Surrogate-model predictions

Compound; Space group; Case; Functional; Remark; Result
α-Al2O3; R-3c; Li on Al's site next to Mg on Al's site; ML-estimated HSE06; -; pair binding energy (Li_Al(0) + Mg_Al(-1) → Li_Al–Mg_Al(-1)) 0.38 eV
monoclinic ZrO2; -; Lu substituting for Zr and the H_i defect on neighbouring sites; ML-predicted HSE06; -; binding energy of the pair in charge state -2 -0.1 eV
AlN; P63mc; Cr migration by the interstitial mechanism, wurtzite, charge +2; ML-estimated r2SCAN; -; migration barrier 2.39 eV
monoclinic HfO2; -; S substituting for O paired with the C interstitial at nearest-neighbour distance; ML-estimated HSE06; shallow levels aren't counted; ε(0/-2) − E_V 3.77 eV
zinc-blende GaAs; F-43m; Cl on As's site next to Se on As's site; estimated HSE06; -; complex binding energy with E_F at mid-gap -0.35 eV
3C-SiC; -; Si-site La with an adjacent Si vacancy in the +3 charge state; ML-predicted HSE06; -; migration barrier 6.24 eV
Si-I; -; complex of a germanium atom occupying a silicon site and palladium on the silicon site; ML-estimated HSE06; -; charge-conserving binding energy for Ge_Si(0) + Pd_Si(+2) → Ge_Si–Pd_Si(+2) 0.04 eV
α-quartz SiO2; -; Sr-on-Si substitution adjacent to one Sc atom in place of a host Si atom; estimated HSE06; -; charge-conserving binding energy for Sc_Si(-1) + Sr_Si(0) → Sc_Si–Sr_Si(-1) 1.34 eV